Rough figures, taken from calculations and perturbed at random

With approximate r²SCAN, we obtain for vanadium migration by the vacancy mechanism in TaC (Fm-3m) (rock-salt, on Ta's site, paired with a vacancy of Ta) (remark: The lowest form has the vacancy as far from the guest as the definition allows, so they may repel, and be kept together only by the definition) a migration barrier (in all three dimensions) of 4.83 eV.

With approximate HSE06, we obtain for Al on C's site next to interstitial C in cubic diamond (C) a pair binding energy (Al_C(-1) + C_i(+1) → Al_C–C_i(0)) of 2.86 eV.

With approximate r2SCAN, we obtain for Ca migration by the interstitial mechanism in TiO2 (P42/mnm) (rutile, charge +2) (remark: The test that the top is a first-order saddle didn't settle) a long-range migration barrier (along [0 0 1]) of 1.33 eV.

Calculations on N in place of one O atom paired with a H_i interstitial in cubic Sc2O3 (Ia-3) with approximate HSE06 (remark: N_O–H_i(+5) may not be converged) yield a +5/+3 charge-state transition energy above the VBM of 0.94 eV.

Calculations on the C_N substitutional defect directly beside a vacancy left by a missing N atom in orthorhombic Si2N2O with approximate HSE06 (remark: C_N–v_N(+1) can rearrange into a lower defect; C_N–v_N can rearrange into a lower defect; v_N can rearrange into a lower defect) yield a reaction energy gain for C_N(0) + v_N(+1) → C_N–v_N(+1) of 0.26 eV.

Calculations on one Y atom in place of a host Zr atom directly beside one Ta atom in place of a host Zr atom in monoclinic ZrO2 (P21/c) with approximate HSE06 yield a location of ε(+1/0) above the valence band edge of 0.87 eV.

Calculations on S on O's site next to a vacancy of O in wurtzite ZnO (P63mc) with approximate HSE06 yield a binding energy evaluated at mid-gap of 0.18 eV.

Calculations on a complex of Au at a Si site and Ga in place of one Si atom in diamond cubic Si with approximate HSE06 yield a neutral binding energy of 0.86 eV.

With approximate HSE06, we obtain for a complex of the Ta_Hf substitutional defect and the H interstitial at nearest-neighbour separation in HfZrO4 (Pc) (an ordered alloy) (remark: some electrons of Ta_Hf–H_i(-5) may be the host's own; Ta_Hf–H_i(-5) may not be converged; some electrons of Ta_Hf(-4) may be the host's own) an energy released by the reaction Ta_Hf(-4) + H_i(-1) → Ta_Hf–H_i(-5) of 0.08 eV.

Calculations on La in place of one Hf atom paired with N substituting for O in monoclinic HfO2 with approximate HSE06 yield a complex binding energy with E_F at the conduction band's bottom of -0.24 eV.

With approximate HSE06, we obtain for a complex of As at a site normally held by Ga and B substituting for Ga at nearest-neighbour separation in zinc-blende GaAs a neutral complex dissociation energy of 0.63 eV.

With approximate HSE06, we obtain for the V_O defect and N at a site normally held by O side by side in bixbyite Y2O3 a binding energy (positive if they attract) (N_O(0) + v_O(+2) → N_O–v_O(+2)) of 0.02 eV.

With approximate r2SCAN, we obtain for the interstitial Sn atom in the +2 charge state in InGaAs2 (ordered zinc-blende) (remark: In r2SCAN a form with the displaced host atom further from the guest, or the host further rearranged, lies up to 0.1 eV below the lowest compact form) a migration enthalpy (within the (0 0 1) plane) of 0.85 eV.

With approximate HSE06, we obtain for C on O's site next to Ge on Si's site in quartz (SiO2) (P3221) (remark: C_O–Ge_Si(+2) has rearranged away from the named sites; C_O–Ge_Si can rearrange into a lower defect) a charge transition level (+2/0) below the conduction band minimum of 4.64 eV.

With approximate HSE06, we obtain for Al on the In sublattice immediately neighbouring Zn occupying one In site in cubic In2O3 a binding energy when E_F lies at mid-gap of -0.46 eV.

With approximate DFT-HSE06, we obtain for vanadium incorporated on the Si sublattice neighboring a vacant C site in 4H-SiC a transition level above valence band (0/-1) of 1.81 eV.

With approximate r2SCAN, we obtain for Ti interstitial in the +4 charge state in HfSiO4 (I41/amd) (zircon-type) (remark: r2SCAN's barrier changed by +0.55 eV from the smaller supercell to the larger, so it may not be converged in the cell's size) a migration energy (along [0 0 1]) of 1.22 eV.

Calculations on a Ge_Al substitution next to a Ge_Al substitution in corundum (Al2O3) with approximate HSE06 yield a Fermi-level-dependent binding energy at the valence band's top of -0.6 eV.

With approximate HSE06, we obtain for Fe migration by the interstitial mechanism in InGaZnO4 (P2/m) (ordered crystalline, charge +3, unpaired electrons: 5) a migration enthalpy (along [0 1 0]) of 0.76 eV.

Calculations on Ru on interstitial sites carrying total charge +2 in zinc-blende GaP with approximate r2SCAN (remark: At the highest saddle the closed shell isn't the lowest electronic state; If the spin changes on the way, to 2 unpaired electrons, the barrier in r2SCAN in the smaller cell could be as low as 1.57 eV) yield a migration barrier (in all three dimensions) of 1.66 eV.

Calculations on the nearest-neighbour pair of H at an interstitial site and H at an interstitial site in rhombohedral LaAlO3 (R-3c) with approximate HSE06 yield a binding energy with pair and constituents neutral of 3.88 eV.

Calculations on the Mn interstitial with charge +2 in SnO2 (rutile, unpaired electrons: 5) with approximate r2SCAN yield a rate-limiting migration barrier (along [0 0 1]) of 0.18 eV.

With approximate HSE06, we obtain for the B_Al-S_N pair in wurtzite AlN (P63mc) a binding energy (positive if they attract) (between neutral defects) of 1.43 eV.

With approximate HSE06, we obtain for O at a site normally held by S adjacent to the H_i defect in bulk 2H-WS2 a +1/0 level relative to the VBM of 1.25 eV.

With approximate HSE06, we obtain for a vacancy left by a missing Si atom immediately neighbouring Sn at a site normally held by Ge in SiGe, ordered as zinc blende (the real alloy is random) (remark: Sn_Ge(0) can rearrange into a lower defect) a complex binding energy, Sn_Ge(0) + v_Si(+1) → Sn_Ge–v_Si(+1) of 0.35 eV.

With approximate r2SCAN, we obtain for Ru_int [+1] in wurtzite BeO (unpaired electrons: 1) a migration enthalpy (within the (0 0 1) plane) of 0.77 eV.

With approximate r2SCAN, we obtain for N_i with charge +1 in Ge (Fd-3m) (diamond-cubic) (remark: The final single points moved r2SCAN's barrier by -0.13 eV, so it depends on the k-points, or on which electronic state a run finds) a migration energy (in all three dimensions) of 0.47 eV.

Calculations on an iron atom occupying a gallium site paired with an indium atom occupying a gallium site in monoclinic Ga2O3 with approximate HSE06 yield a E_B (neutral) of 0.41 eV.

Calculations on the K interstitial in the +1 charge state in WSe2 (bulk 2H) with approximate r2SCAN (remark: r2SCAN's barrier changed by -0.31 eV from the smaller supercell to the larger, so it may not be converged in the cell's size) yield a migration barrier (within the (0 0 1) plane) of 1.63 eV.

With approximate r2SCAN, we obtain for Fe(Ga) diffusing via V(Ga) with charge -3 in GaN (wurtzite, unpaired electrons: 5) an activation energy for migration (within the (0 0 1) plane) of 2.1 eV.

Calculations on a B_Mg substitution paired with lithium substituting for magnesium in MgO (Fm-3m) with approximate HSE06 (remark: at or just beyond a band edge in HSE06) yield a ε(-1/-2) above the valence band maximum of 6.24 eV.

Calculations on substitutional Ta on the Cu sublattice diffusing with a Cu vacancy in Cu (fcc) with approximate r2SCAN yield a diffusion barrier (in all three dimensions) of 0.89 eV.